# Predictions of a model fitted to DFT for possibly hypothetical materials

[an ML model of a dielectric-dependent hybrid + spin-orbit coupling] β-Al0.25In0.25Ga1.5O3/β-Al0.5Ga1.5O3 on β-Al1.25Ga0.75O3(001) (remark: this method failed a lab check): conduction band offset ΔEc (positive if lower in β-Al0.25In0.25Ga1.5O3) = 0.5 eV